Surrogate-model predictions

With surrogate r2SCAN, we obtain for Ge on interstitial sites, q = 0 in BN (F-43m) (zinc-blende) a migration energy of 1.52 eV.

Calculations on a Re_Ga substitution paired with a Ti_Ga substitution in CuAu-type InGaAs2 (an ordered alloy) with ML-estimated HSE06 yield a binding energy of the neutral pair of 0.09 eV.